compound, symmetry, case, functional, remark, result
CdMgSi₂P₄, "I4̄, no. 82", interstitial H (Hᵢ), "an ML model of the study of a defect (r2SCAN, against HSE06's band edges)", further charges may be stable, E_f(defect) at EF = (EV + EC)/2 for the most favorable chemical potentials 1.38 eV
Cu(OH)Br, P-1, "O vacancy, in the growth that favours it most", ML-r2SCAN+rVV10 with HSE06 band edges, further charges may be stable, defect formation energy E^f for a mid-gap Fermi level 1.61 eV
RbZr₂Sb₃O₁₂, "R3̄c, no. 167", "F substitutional on O (F_O), in the growth that favours it most", ML-r2SCAN with HSE06 band edges, further charges may be stable, defect formation energy E^f for a mid-gap Fermi level 0.31 eV
CaSi2O5, P-1, "Cl on O's site, in the growth that favours it most", ML-r2SCAN with HSE06 band edges, further charges may be stable, defect formation energy E^f for a mid-gap Fermi level 2.42 eV
LiY₂CuSe₄, "P2/m, no. 10", "Ni substitutional on Y (Ni_Y), in the growth that favours it most", ML-r2SCAN with HSE06 band edges, further charges may be stable, defect formation energy E^f for a mid-gap Fermi level 0.82 eV
Mg2Zr3O8, C2/m, "Al on Zr's site, in the growth that favours it most", ML-r2SCAN with HSE06 band edges, further charges may be stable, defect formation energy E^f for a mid-gap Fermi level 0.66 eV
AgCd₂AlTe₄, "I4̄2m, no. 121", "Sn substitutional on Al (Sn_Al), in the growth that favours it most", ML-r2SCAN+rVV10 with HSE06 band edges, further charges may be stable, defect formation energy E^f for a mid-gap Fermi level 0.67 eV
antimony(III) selenide, "Pnma, no. 62", "F substitutional on Se (F_Se), in the growth that favours it most", ML-r2SCAN+rVV10 with HSE06 band edges, further charges may be stable, defect formation energy E^f for a mid-gap Fermi level 0.48 eV
lanthanum orthotantalate, "P2₁/c, no. 14", Al substitutional on Ta (Al_Ta), "an ML model of the study of a defect (r2SCAN, against HSE06's band edges)", further charges may be stable, E_f(defect) at EF = (EV + EC)/2 for the most favorable chemical potentials 0.99 eV
boron monophosphide, "P6₃mc, no. 186", "O substitutional on P (O_P), in the growth that favours it most", ML-r2SCAN with HSE06 band edges, further charges may be stable, defect formation energy E^f for a mid-gap Fermi level 4.67 eV
AgZn2AlS4, I-42m, "Cd on Ag's site, in the growth that favours it most", ML-r2SCAN with HSE06 band edges, further charges may be stable, defect formation energy E^f for a mid-gap Fermi level 0.34 eV
Bi4(P2Se6)3, P-1, "Br on Se's site, in the growth that favours it most", ML-r2SCAN+rVV10 with HSE06 band edges, further charges may be stable, defect formation energy E^f for a mid-gap Fermi level 0.73 eV
magnesium carbodiimide, "R3̄m, no. 166", "Sc substitutional on Mg (Sc_Mg), in the growth that favours it most", ML-r2SCAN with HSE06 band edges, further charges may be stable, defect formation energy E^f for a mid-gap Fermi level 1.41 eV
Ba₂Ta₂O₇, "P1̄, no. 2", Sb substitutional on Ta (Sb_Ta), "an ML model of the study of a defect (r2SCAN, against HSE06's band edges, with one trapped carrier's self-interaction removed)", further charges may be stable, E_f(defect) at EF = (EV + EC)/2 for the most favorable chemical potentials 0.35 eV
BaSb2B2O7, R32, "Be on B's site, in the growth that favours it most", ML-r2SCAN with HSE06 band edges, further charges may be stable, defect formation energy E^f for a mid-gap Fermi level 1.06 eV
Ca₃B₂N₄, "Pnnm, no. 58", "Co substitutional on Ca (Co_Ca), in the growth that favours it most", ML-r2SCAN with HSE06 band edges, further charges may be stable, defect formation energy E^f for a mid-gap Fermi level 2.28 eV